Values estimated by a neural network for real and hypothetical materials.

[ML-r2SCAN+rVV10] Al₄B₃HMg₆O₁₇(100) (space group No. 4): ionisation energy = 6.16 eV
[ML-r2SCAN meta-GGA] glassy Li-doped ZnO (23 cation % Li) (remark: a learned potential made the glass): dielectric constant κ (static) = 11.3
[ML-HSE06 hybrid DFT] ordered BeTe₀.₆Se₀.₄ (space group No. 119), N-on-Te substitution (remark: further charges may be stable): (0/-) thermodynamic transition level above the valence band edge = 0.07 eV
[ML-DD-r2SCANH with spin-orbit coupling] CuSnBiSe4 (space group I-4): estimated bandgap = 1.08 eV
[ML-r2SCAN+rVV10] CeMgI6 (space group P-31m): effective hole mass = 1.66 m_e
[ML-r2SCAN meta-GGA] rhodium metal, dilute As dopant: ΔH_sol (elemental solute reference) = -0.21 eV
[ML-G0W0 with spin-orbit coupling] francium rubidium thallium iodide Fr₃RbTl₄I₁₆ (space group No. 157): estimated bandgap = 2.10 eV
[ML-r2SCAN meta-GGA] titanium chromium silicide Ti₃Cr₂Si₃ (space group No. 63): ΔE_f = -0.56 eV per atom
[ML-r2SCAN+rVV10] strontium neodymium selenide SrNd₂Se₄ (space group No. 122): electron effective mass m* = 0.65 m_e
[ML-r2SCAN+rVV10] Cl₄CsGeRb(116) (space group No. 107), from the bulk band edges: ionisation energy = 4.32 eV
[ML-DFT (PBEsol)] intermetallic EuAg₅ (space group No. 191): room-temperature resistivity = 8.5 uOhm cm
[ML-r2SCAN+rVV10] glassy magnesium-silicon-selenium (25 at.% Mg, 26 at.% Si and 49 at.% Se) (remark: a learned potential made the glass): density (d) = 3.42 g/cm^3